Predictions of a model fitted to DFT for known or invented materials:

## magnesium titanium niobium nitride (Mg<sub>11</sub>TiNb<sub>6</sub>N<sub>19</sub>) (P3m1), (10-12)-oriented surface
ML-r2SCAN results
workfunction: 4.53 eV

## HgGeSe (P2<sub>1</sub>/m)
ML-r2SCAN+rVV10 results
shear modulus: 10.4 GPa